A fitted model's guesses for known or invented materials (not first-principles results):

At the ML-r2SCAN level, LaPtAl2 (Cmcm) shows an unscreened plasma frequency of 3.7 eV.
According to an ML model of a dielectric-dependent hybrid+SOC, a SrZrxSn1−xO3 (x = 0.75)/LaxBi1−xYO3 (x = 0.5) heterostructure grown on BaHf0.25Sn0.75O3(001) (remark: this method failed a lab check) has a valence-band offset (SrZr0.75Sn0.25O3 minus La0.5Bi0.5YO3) of -1.5 eV.
According to ML-r2SCAN, the Ir5In3(151) surface (Cmmm) has an electron work function of 4.7 eV.
According to ML-r2SCAN+rVV10 with HSE06 band edges, monolayer PtS2 on Ru(10-11) (remark: this method failed a lab check) has an electron barrier height of 1.4 eV.
According to ML-r2SCAN with HSE06 band edges, a Pt-site vacancy (VPt) in PtP2 (P21/c) (at the chemical potential limit most favorable to the defect) (remark: further charges may be stable) has a defect formation energy at mid-gap of 4.5 eV.
At the ML-r2SCAN level, amorphous Al0.65Ge0.2Mg0.15O0.84N0.45 (remark: a learned potential made the glass) shows a formation energy per atom of -2.2 eV per atom.
According to ML-r2SCAN+rVV10 with HSE06 band edges, hexagonal ZnS(10-10) [4H polytype] deposited on monoclinic ScTaO4(11-1) has a valence-band offset (ZnS minus ScTaO4) of 2.2 eV.
At the ML-r2SCAN level, RbCa2Y3In2O8 (P-1) (temperature: 300) shows a κ_L (avg., isotopically pure, 300 K, r2SCAN-BTE) of 4 W/m-K.
At the ML-r2SCAN+rVV10 level, Ag6MgF12 (R-3) shows an E_f of -1.7 eV per atom.
According to ML-r2SCAN, Ba2La4CoPdO10 (Cmcm) has an ε_inf of 5.3.
According to ML-r2SCAN, Ti6NbV2 (P-3m1) has a shear modulus of 37 GPa.
At the ML-r2SCAN level, largely disordered WRu in contact with amorphous HfO2 (remark: a learned potential made the glass; this method failed a lab check) shows an effective work function of the metal on the dielectric of 4.2 eV.